Estimates, from a fitted model

# ML-estimated bandgap [electron volts]; ML-estimated volume per atom [Å³]
orthorhombic YTlCdSe₃ (Cmcm), 1.83 28
Ga₀.₉In₀.₁F₃, 7.78 12.0
Ga₆Se₇, 2.10 24
Cu3CaSn2O6, 2.23 14.0
Ce₀.₉₆V₀.₀₄NbO₄, 3.13 13.5
BaSbCuTe3, 0.83 32
LiCa₂(PO₃)₅, 8.20 12.3
CrSn₀.₀₄Si₁.₉₆, 0.40 12.1
Dy4Ti(SeS)4, 0.43 23
rhombohedral La₀.₅₉Sb₁.₄₁Se₃ (R3̄m), 0.78 28
GaSb₀.₃S₀.₇, 1.54 23
KAl₀.₃₂Te₁.₆₈O₆, 2.14 14.0
Bi1.85Al0.15O3 (P31c), 3.07 15.8
SrMg₂Co₂NiO₆, 2.22 11.5
K₂In₃Cu₀.₉Ag₀.₁Se₆, 1.60 29
In₀.₄₆Ga₀.₆As₀.₅₄P₀.₄, 1.38 24
KCdSb, 0.33 32
Li₂O₁.₂S₀.₈, 3.37 12.4
BaRb₂S₆As₂, 2.61 29
Ca₀.₆Sr₀.₄S, 4.34 25
Bi₄GaSbO₉, 2.93 15.4
Cu₂Sn₀.₆Si₀.₄S₃, 1.41 19.1
cubic P₂Pt₀.₉₄Ni₀.₀₆ (Pa3̄), 0.55 15.2
CaZnSiTe₄, 1.32 30